Estimates, from a fitted model

ML-estimated energy of formation [eV/atom]:
Te2N2O | 0.17
Rb3CdOsBr9 | -1.27
GdPd2 | -0.86
In4S3 | -0.52
GeWO4 (space group Pnna, orthorhombic) | -1.97
CoAs2.52P0.4 | -0.28
FeNaSiS2O10 | -1.96
Mg2P | -0.59
GdBi3 | -0.55
Ca4FeSb12 (space group Im-3m, cubic) | -0.50
Hf5Sb3 | -0.68
ScAgS2 (space group R-3m, rhombohedral) | -1.44
NiBGe14Fe6 | -0.11
Ge2O | -0.78
CdP (space group Fd-3m, cubic) | -0.18
Gd3Pr13O24 | -3.73
V2N | -0.95
Ce0.88SrY0.12O2.975 | -3.53
K3PrP2F16 | -3.28
BaAsF5 | -3.09
Na7Co3O8 | -1.54
Br6K2LiY | -2.09
AuOI | -0.11
AgZnCl3 (space group Pnma) | -1.11